| crystal | space group | system | method | remark | result |
|---|---|---|---|---|---|
| MgCd2Se2S | Cmc21 | Ni_Mg center | ML-HSE06 | further charges may be stable | ε(+/0) − E_v 0.14 eV |
| Ni2GaH2(114) surface | I4/mmm | - | an ML model of the study of adsorption in HSE06 (starting from r2SCAN+rVV10's structures) | - | HSE06 adsorption energy of CO -1.22 eV |
| rock-salt LiF(100)/trigonal BeF2(10-11) heterojunction | - | - | ML-r2SCAN+rVV10 with HSE06 band edges | - | valence band step from BeF2 to LiF 1.40 eV |
| amorphous Ac0.6Nb0.4O1.9 on GaN | - | - | ML-r2SCAN with hybrid band edges | a learned potential made the glass; this method failed a lab check | conduction band step from GaN to Ac0.6Nb0.4O1.9 1.53 eV |
| a-Y0.59Si0.41O0.87N0.56 | - | - | ML-HSE06 | a learned potential made the glass | predicted E_g (with band tails) 4.04 eV |
| NaOH | P4/nmm | - | ML-r²SCAN | - | ΔE_f -1.41 eV atom⁻¹ |
| MnAlSi2 | C2/m | - | ML-r²SCAN | - | average linear thermal expansivity at T = 300 K 10.0 ppm/K |
| Sr14RePb21 | Pm-3m | - | ML-r²SCAN | - | incompressibility 34.5 GPa |
| Sb2Te3 monolayer on a Sn(100) electrode | - | - | ML-r2SCAN+rVV10 | - | unrelaxed interfacial cleavage energy 0.44 J m⁻² |
| AlSb(110) contacted by ZrAl3 | - | - | ML-r2SCAN with HSE06 band edges | this method failed a lab check | Schottky barrier to the conduction band 0.88 eV |
| SiO(SeO3) | P21 | - | ML-r2SCAN+rVV10 | - | electron effective mass m* 2.31 mₑ |
| a-Si0.63B0.08N0.1H0.19 (2.153 g/cc) | - | - | ML-r2SCAN+rVV10 | a learned potential made the glass | E 97 GPa |